Q: What does ML-r²SCAN give for LaAl2Zn4Au13 in P4/mmm?
A: The opaque-surface solar absorptance α_sol is 24 %.